ML-r²SCAN+rVV10 with HSE06 band edges predicts that tetragonal Ba₂OTe(001) covered by hexagonal WN(101̄0) (remark: this method failed a lab check) has a barrier height Φ_Bn of 1.80 eV.

ML-r²SCAN+rVV10 with HSE06 band edges gives tetragonal CdSnAs₂(110) covered by cubic AcH₂(110) (remark: this method failed a lab check) a barrier height Φ_Bn of -0.49 eV.

ML-r²SCAN+rVV10 with HSE06 band edges gives Y₂PdO₅(201̄) (C2/c) covered by δ-NbN(100) (remark: this method failed a lab check) a barrier height Φ_Bn of 0.76 eV.

ML-r²SCAN+rVV10 with HSE06 band edges gives trigonal Li₂ZrF₆(202̄1) covered by tetragonal Zr₂Ni(110) (remark: this method failed a lab check) a barrier height Φ_Bn of 1.11 eV.

ML-r²SCAN+rVV10 with HSE06 band edges gives monoclinic V₂Se₉(110) covered by rhombohedral LaCuO₃(011̄2) (remark: this method failed a lab check) a barrier height Φ_Bn of 0.90 eV.

ML-r²SCAN+rVV10 with HSE06 band edges predicts that rhombohedral RbSmSe₂(101̄4) covered by bcc V(110), fit 2 (remark: this method failed a lab check; 4f levels left out) has a barrier height Φ_Bn of 0.26 eV.

ML-r²SCAN+rVV10 with HSE06 band edges gives perovskite YCrO₃(100) covered by bcc Na(100) (remark: this method failed a lab check) a barrier height Φ_Bn of 1.52 eV.

ML-r²SCAN+rVV10 with HSE06 band edges gives triclinic In₄Sn₃O₁₂(001) covered by cubic ScAs(100) (remark: this method failed a lab check) a barrier height Φ_Bn of -0.44 eV.

ML-r²SCAN+rVV10 with HSE06 band edges gives olivine-type Ca₂GeO₄(010) covered by orthorhombic V₃B₄(001) (remark: this method failed a lab check) a barrier height Φ_Bn of 0.59 eV.

ML-r²SCAN+rVV10 with HSE06 band edges predicts that orthorhombic MoO₃(100) covered by hcp Os(0001) (remark: this method failed a lab check) has a barrier height Φ_Bn of 0.22 eV.

ML-r²SCAN+rVV10 with HSE06 band edges gives tetragonal BPO₄(100) covered by tetragonal NbTe₄(100) (remark: this method failed a lab check) a barrier height Φ_Bn of 2.55 eV.

ML-r²SCAN+rVV10 with HSE06 band edges gives cubic KMgF₃(100) covered by fcc Al(111), fit 2 (remark: this method failed a lab check) a barrier height Φ_Bn of 3.67 eV.

ML-r²SCAN+rVV10 with HSE06 band edges predicts that orthorhombic Y₃GaO₆(110) covered by L12 CuAu₃(111) (remark: this method failed a lab check) has a barrier height Φ_Bn of 2.72 eV.

ML-r²SCAN+rVV10 with HSE06 band edges gives rhombohedral KLaS₂(101̄4) covered by hexagonal Hf(0001), fit 4 (remark: this method failed a lab check) a barrier height Φ_Bn of 0.35 eV.

ML-r²SCAN+rVV10 with HSE06 band edges gives α-CdP₂(100) covered by hexagonal Ti₅Si₃(101̄1) (remark: this method failed a lab check) a barrier height Φ_Bn of 0.92 eV.

ML-r²SCAN+rVV10 with HSE06 band edges predicts that Fm-3m Co2FeGa(111) on I4/mmm Pr2O2Te(103) (remark: this method failed a lab check; 4f levels left out) has a barrier height Φ_Bn of 0.85 eV.

ML-r²SCAN+rVV10 with HSE06 band edges gives tetragonal Cs₂HgO₂(001) covered by fcc Pt(100) (remark: this method failed a lab check) a barrier height Φ_Bn of 2.68 eV.

ML-r²SCAN+rVV10 with HSE06 band edges predicts that orthorhombic SrCaSn(100) covered by fcc Pt(111), fit 2 (remark: this method failed a lab check) has a barrier height Φ_Bn of 0.34 eV.

ML-r²SCAN+rVV10 with HSE06 band edges predicts that Pm-3m YPd3(110) on I-42d ZnSnP2(110), fit 4 (remark: this method failed a lab check) has a barrier height Φ_Bn of 1.00 eV.

ML-r²SCAN+rVV10 with HSE06 band edges gives tetragonal La₂O₂Te(103) covered by hexagonal Mg(0001), fit 4 (remark: this method failed a lab check) a barrier height Φ_Bn of 1.00 eV.

ML-r²SCAN+rVV10 with HSE06 band edges gives monoclinic Y₂GeO₅(201̄) covered by tetragonal Ir₃Si(101) (remark: this method failed a lab check) a barrier height Φ_Bn of 2.41 eV.

ML-r²SCAN+rVV10 with HSE06 band edges gives cubic SrTe(100) covered by orthorhombic PtSi(100) (remark: this method failed a lab check) a barrier height Φ_Bn of 1.05 eV.

ML-r²SCAN+rVV10 with HSE06 band edges predicts that cubic ZnGa₂O₄(100) covered by MAX-phase Ti₂AlN(0001) (remark: this method failed a lab check) has a barrier height Φ_Bn of 0.36 eV.

ML-r²SCAN+rVV10 with HSE06 band edges predicts that Fd-3m SrPd2(100) on P-62m CaP(10-10) (remark: this method failed a lab check) has a barrier height Φ_Bn of 0.50 eV.